Estimates from a network trained on simulations for materials that may not exist.

When a neutral missing aluminum atom in Zr-Al compound ZrAl [P2$_{1}$/m, No. 11] (aluminum chemical potential at its upper limit) is calculated with ML-r²SCAN, the defect formation energy is 2.73 eV.
We ran ML-r2SCAN+rVV10 on the δ-Ni$_{2}$Si(101)/fcc Pd(110) interface (remark: this method failed a lab check) and found that its ideal work of separation is 4.22 J m-2.
When the interchange of one As atom and one V atom in VAs$_{3}$P$_{2}$O$_{15}$ [Cm, No. 8] (charge: 0) is calculated with ML-r²SCAN, the defect formation energy E$_{form}$ of a closely spaced antisite pair is 0.71 eV.
When the (Sn_Cs + Cs_Sn) defect complex in ordered CsSn$_{0.5}$Ge$_{0.5}$ [I$\bar{4}$c2, No. 120] (charge: 0) is calculated with ML-r²SCAN, the defect formation energy E$_{form}$ of a closely spaced antisite pair is 1.55 eV.
When a neutral missing vanadium atom in silver vanadium sulfide AgVS$_{2}$ [P$\bar{6}$m2, No. 187] (vanadium chemical potential at its upper limit) is calculated with ML-r2SCAN+rVV10, the defect formation energy is 4.86 eV.
We ran ML-r2SCAN+rVV10 on ordered Ac$_{2}$AsTe$_{0.5}$Se$_{0.5}$ [P2/m, No. 10] and found that its intraband plasma frequency is 3.81 eV.
When NaMgNpSeS2 [P-1] is calculated with ML-optB86b-vdW, the predicted band gap is 0.39 eV.
We ran ML-HSE06 on CrCd7(LaO3)16 [P-1] and found that its predicted band gap is 2.17 eV.
When the rubidium sodium copper oxide Rb$_{2}$NaCuO$_{2}$ [Pnnm, No. 58] is calculated with ML-r2SCAN+rVV10, the electron band mass is 0.71 m₀.
We ran ML-r2SCAN+rVV10 on amorphous Cu54Mg29Ti17 oxide (remark: a learned potential made the glass) and found that its mass density (ρ) is 4.56 g cm⁻³.
We ran ML-r²SCAN on a neutral missing niobium atom in Nb-Pd compound Nb$_{5}$Pd$_{3}$ [Cmmm, No. 65] (niobium chemical potential at its upper limit) and found that its defect formation energy is 2.13 eV.
We ran ML-r²SCAN on the strontium rhodium germanide Sr$_{2}$Rh$_{5}$Ge$_{4}$ [P3, No. 143] and found that its intraband plasma frequency is 2.46 eV.
We ran ML-r2SCAN+rVV10 on C$_{4}$H$_{12}$B$_{10}$O$_{4}$ [Pbam, No. 55] and found that its incompressibility is 13.7 GPa.
We ran ML-r2SCAN+rVV10 on silver aluminum telluride (AgAlTe$_{2}$) [I$\bar{4}$2d, No. 122] and found that its average linear thermal expansion coefficient at 300 K is 6.6 10⁻⁶/K.
When cubic barium thorate is calculated with ML-r²SCAN (remark: without LO-TO splitting), the top zone-centre optical mode is 443 cm^-1.
We ran ML-r2SCAN+rVV10 on YAlO$_{3}$(001) covered by Cu$_{3}$Au(111) (remark: this method failed a lab check) and found that its ideal work of separation is 1.16 J m-2.
We ran ML-r2SCAN+rVV10 with HSE06 band edges on monolayer GaS on Mo(111) (remark: this method failed a lab check) and found that its Schottky barrier to the conduction band is 1.00 eV.
When Sr$_{2}$Zr$_{2}$B$_{6}$O$_{15}$ [Pna2$_{1}$, No. 33] is calculated with ML-r²SCAN, the static dielectric constant κ is 9.5.
We ran ML-r²SCAN on the (010) facet of La$_{5}$Mg$_{4}$Ni$_{3}$Pd$_{5}$Pb [Cmmm, No. 65] and found that its surface energy per unit area is 0.82 J m-2.
We ran ML-r²SCAN on Cu$_{3}$NbTeSe$_{2}$S [Cm, No. 8] and found that its ΔE$_{f}$ is -0.57 eV/atom.
When the (010) facet of CoAsP [Pmn2$_{1}$, No. 31] is calculated with ML-r²SCAN, the work function is 5.09 eV.
We ran ML-r2SCAN+rVV10 with HSE06 band edges on the cubic TiN(100)/perovskite LaRhO$_{3}$(110) interface (remark: this method failed a lab check) and found that its Schottky barrier to the conduction band is 0.72 eV.
We ran ML-r²SCAN on W and Pt on each other's sites in VWNiPt3 [Pmmn] (charge: 0) and found that its defect formation energy E$_{form}$ of a closely spaced antisite pair is 1.07 eV.
When the (102) surface of MgAl2SiN4 [I-42m] is calculated with an ML model of the study of adsorption in HSE06+D4 (starting from r2SCAN+rVV10's structures), the S adsorption energy (HSE06+D4) is -0.88 eV.
We ran ML-r2SCAN+rVV10 with HSE06 band edges on a rubidium-on-sulfur antisite defect in Rb$_{2}$CeP$_{2}$S$_{7}$ [C2, No. 5] (growth conditions giving the lowest defect formation energy) (remark: further charges may be stable) and found that its formation energy with the Fermi level at midgap is 2.19 eV.
When the zinc barium oxide Zn$_{2}$Ba$_{3}$O$_{8}$ [P6$_{3}$mc, No. 186] is calculated with ML-HSE06, the predicted band gap is 3.59 eV.
When the CaHfO$_{3}$/CaTiO$_{3}$ heterojunction, pseudomorphic on LaAlO$_{3}$(001) is calculated with an ML model of a dielectric-dependent hybrid+SOC (remark: this method failed a lab check), the CBO (CaTiO$_{3}$ relative to CaHfO$_{3}$) is -2.34 eV.
When the strontium gold phosphide Sr$_{8}$AuP$_{5}$ [P222$_{1}$, No. 17] (temperature: 300) is calculated with ML-r2SCAN+rVV10, the average lattice thermal conductivity κ$_{L}$ at 300 K without isotope scattering (Boltzmann transport equation, r2SCAN) is 1.25 W/m·K.
We ran ML-r²SCAN on the chromium nickel boride Cr$_{2}$NiB$_{2}$ [Immm, No. 71] and found that its predicted band gap is 0.00 eV.
When the tantalum copper silicide Ta$_{7}$CuSi$_{2}$ [P$\bar{1}$, No. 2] is calculated with ML-r²SCAN, the incompressibility is 212 GPa.
When KHgSbBr$_{6}$ [P312, No. 149] is calculated with ML-r2SCAN+rVV10, the effective hole mass is 4.8 m₀.
When amorphous As22Se78 is calculated with ML-r2SCAN+D3 (remark: a learned potential made the glass), the form. energy is 0.04 eV/atom.